Approximate values: calculated results with some random noise added.

We report the approximate r2SCAN (VASP, relaxed) shift of the electron barrier for the indium dopant replacing germanium at site 3 of atomic plane 4 (coordinated by 3 Ge and 1 Si) at the interface between Si0.5Ge0.5 and amorphous Ti0.50(Si,Ge)0.50, sample 3 as 0.39 eV.
The approximate DFT-HSE06 binding energy (positive if they attract) (between neutral defects) for a defect pair of H at an interstitial site and Hf on the Si site in α-quartz silica is about 0.45 eV.
Turning to substitutional Sb on Ge or Si sites at the Ge/Si(110) interface (1.59×10¹⁴ per cm²), the approximate DFT-HSE06 segregation energy (from the interior of Si) amounts to about 0.0 eV.
What does approximate r2SCAN+rVV10 with HSE06 band edges give for the hole barrier from the lower sheet into the upper of MoSeTe/MoxW1−xSe2 (x = 0.5) bilayer (remark: this method failed a lab check: barrier for holes)? about -0.9 eV.
Result for a defect pair of the Ga self-interstitial and Mn on the Ga site in GaN (gallium nitride) (remark: Mn_Ga–Ga_i(+2) has rearranged away from the named sites), approximate DFT-HSE06 level, binding energy (positive if they attract) (Fermi level at mid-gap): 3.44 eV.
If approximate r2SCAN with hybrid band edges is used for amorphous Sc0.8Si0.2O1.6 on Ge (remark: a learned potential made the glass; this method failed its lab check), the resulting hole barrier is about 2.7 eV.
Approximate DFT-r2SCAN predicts the binding energy (positive if they attract) (Ti_Si(0) + H_i(-1) → Ti_Si–H_i(-1)) for a defect pair of H at an interstitial site and Ti on the Si site in β-silicon nitride to be 0.89 eV.
For the electron barrier from the first layer into the second for the SrSnO3/KNbO3 heterojunction (substrate: BaTiO3(001)) (remark: this method failed a lab check: barrier for electrons), the approximate dielectric-dependent hybrid+SOC value is about -1.0 eV.
The approximate DFT-HSE06 prediction for the binding energy (positive if they attract) (between neutral defects) of In on Ga's site next to a vacancy of O in beta-Ga2O3 (C2/m) is about -0.1 eV.
The value we adopt for the approximate PBE0 transition level above valence band (+6/+4) of N on O's site next to a vacancy of O in cubic Sc2O3 (Ia-3) (remark: N_O–v_O(+6) may not be converged) is 1.3 eV.
For a defect pair of N on the O site and Ga on the Si site in α-quartz silica, the approximate DFT-HSE06 transition level below conduction band (0/-1) is about 4.73 eV.
For a defect pair of H at an interstitial site and F at an interstitial site in Si (silicon), the binding energy (positive if they attract) (between neutral defects) at the approximate DFT-HSE06 level of theory is about 2.13 eV.
According to approximate DFT-HSE06, the migration barrier (within the (0 0 1) plane) for Y-vacancy-assisted migration of Y-site Si in YOF (yttrium oxyfluoride) (R-3m, No. 166, rhombohedral, 2- charge state) equals 2.86 eV.
Q: What is the approximate r2SCAN+rVV10 with HSE06 band edges hole barrier from the lower sheet into the upper for WSe2/SnS bilayer (remark: this method failed a lab check: barrier for holes)? A: 0.02 eV.
Modelling the tetragonal Bi2O2Se (101)/cubic Si (111) heterojunction with approximate r2SCAN+rVV10 with HSE06 band edges, one finds that the valence offset (film less substrate) is -1.37 eV.
The approximate DFT-HSE06 number for the segregation energy (from the interior of In0.5Al0.5As) of substitutional O on the As site at the In0.5Al0.5As/In0.5Ga0.5As(001) interface (1.44×10¹⁴ per cm²) is about 0.0 eV.
